monolayer Bi2Te3 on NbSe2 / ML-r2SCAN+rVV10 with HSE06 band edges (remark: this method failed a lab check) / electron barrier: 0.37 eV
P-3m1 Sc2C(10-10)/I4/mmm Sr4As2O(001) / ML-r2SCAN+rVV10 (remark: this method failed a lab check) / work of separation: 1.11 J/m²
Ba2RhP (barium rhodium phosphide) (P4/mmm) / ML-r2SCAN+rVV10 / shear modulus: 11.9 GPa
SrZrPd2 intermetallic (P4/mmm), (1 0 0) slab / ML-DFT-r2SCAN / adsorption energy of S by r2SCAN: -3.35 eV
calcium selenite (P21/c), O_i defect / ML-DFT-HSE06 (remark: further charges may be stable) / transition level above valence band (0/-1): 2.72 eV
CsIrAu6Se3S2 (20-21) surface (P-3m1), from the bulk band edges / ML-DFT-HSE06 / ionization energy: 5.53 eV
a-SiSbSe (atomic ratio Si:Sb:Se = 6:54:40) / ML-r2SCAN+rVV10 (remark: a learned potential made the glass) / density: 5.29 g/cm³
La3Cu5SiAu (P-4m2) / ML-DFT-r2SCAN / shear modulus: 19.6 GPa